{"formula": "Pt2Si contact to InAlP2(001)", "xc": "ML-r2SCAN meta-GGA", "interface energy per unit area [J m-2]": 0.7}